# Estimates from a network trained on simulations for real and hypothetical materials (not calculations)

Q: What does ML-r2SCAN with HSE06 band edges give for ZrSi on an AlN(000-1) substrate (remark: this method failed a lab check)?
A: The Schottky barrier Φn is 2.18 eV.

Task: estimate the ML-r2SCAN with HSE06 band edges result for TiAl on a SiGe(100) substrate (remark: this method failed a lab check).
Answer: Schottky barrier Φn 0.48 eV

Task: estimate the ML-r2SCAN with HSE06 band edges result for NbCrN on a H-terminated diamond(100) substrate (remark: this method failed a lab check).
Answer: Schottky barrier Φn 4.49 eV

Task: estimate the ML-r2SCAN with HSE06 band edges result for ScPd2Ga on ZnO(10-10) (remark: this method failed a lab check).
Answer: Schottky barrier Φn -0.31 eV

Task: estimate the ML-r2SCAN with HSE06 band edges result for HfB2 on a H-terminated diamond(100) substrate (remark: this method failed a lab check).
Answer: Schottky barrier Φn 4.87 eV

Q: What does ML-r2SCAN with HSE06 band edges give for Lu on a Si(100) substrate (remark: this method failed a lab check)?
A: The Schottky barrier Φn is 0.05 eV.

Task: estimate the ML-r2SCAN with HSE06 band edges result for Ta5Si3 on an AlGaAs2(110) substrate (remark: this method failed a lab check).
Answer: Schottky barrier Φn 0.78 eV

Task: estimate the ML-r2SCAN with HSE06 band edges result for Au3In on a GaAs(110) substrate (remark: this method failed a lab check).
Answer: Schottky barrier Φn 0.87 eV

Task: estimate the ML-r2SCAN with HSE06 band edges result for V3Si on an O-terminated diamond(110) substrate (remark: this method failed a lab check).
Answer: Schottky barrier Φn 3.28 eV

Q: What does ML-r2SCAN with HSE06 band edges give for NbRh on SiGe(110) (remark: this method failed a lab check)?
A: The Schottky barrier Φn is 0.70 eV.

Q: What does ML-r2SCAN with HSE06 band edges give for NbAu2 on an AlGaN2(10-10) substrate (remark: this method failed a lab check)?
A: The Schottky barrier Φn is 1.55 eV.

Task: estimate the ML-r2SCAN with HSE06 band edges result for YGe on an AlSb(001) substrate (remark: this method failed a lab check).
Answer: Schottky barrier Φn 0.70 eV

Task: estimate the ML-r2SCAN with HSE06 band edges result for TiIr on a F-terminated diamond(110) substrate (remark: this method failed a lab check).
Answer: Schottky barrier Φn 0.93 eV

Task: estimate the ML-r2SCAN with HSE06 band edges result for Sc2Sb on a Si(111) substrate, with interfacial P (remark: this method failed a lab check).
Answer: Schottky barrier Φn 0.23 eV

Q: What does ML-r2SCAN with HSE06 band edges give for Ni3Ge on a BP(110) substrate (remark: this method failed a lab check)?
A: The Schottky barrier Φn is 1.31 eV.

Task: estimate the ML-r2SCAN with HSE06 band edges result for VP4 on a 4H-SiC(000-1) substrate (remark: this method failed a lab check).
Answer: Schottky barrier Φn 1.15 eV

Task: estimate the ML-r2SCAN with HSE06 band edges result for Mo3Ga on AlN(000-1) (remark: this method failed a lab check).
Answer: Schottky barrier Φn 2.62 eV

Task: estimate the ML-r2SCAN with HSE06 band edges result for NbRh on a 6H-SiC(000-1) substrate (remark: this method failed a lab check).
Answer: Schottky barrier Φn 1.04 eV

Task: estimate the ML-r2SCAN with HSE06 band edges result for GdSi2 on a CdS(10-10) substrate (remark: this method failed a lab check; 4f levels left out).
Answer: Schottky barrier Φn 0.03 eV

Task: estimate the ML-r2SCAN with HSE06 band edges result for ErGa3 on Si(110), with segregated Zr (remark: this method failed a lab check; 4f levels left out).
Answer: Schottky barrier Φn 0.49 eV

Task: estimate the ML-r2SCAN with HSE06 band edges result for YAs on ZnO(10-10) (remark: this method failed a lab check).
Answer: Schottky barrier Φn -0.10 eV

Q: What does ML-r2SCAN with HSE06 band edges give for NbB2 on an InAlAs2(110) substrate (remark: this method failed a lab check)?
A: The Schottky barrier Φn is 0.37 eV.

Q: What does ML-r2SCAN with HSE06 band edges give for Ir on c-BN(001) (remark: this method failed a lab check)?
A: The Schottky barrier Φn is 3.55 eV.

Task: estimate the ML-r2SCAN with HSE06 band edges result for PtBi2 on a GaP(110) substrate (remark: this method failed a lab check).
Answer: Schottky barrier Φn 1.33 eV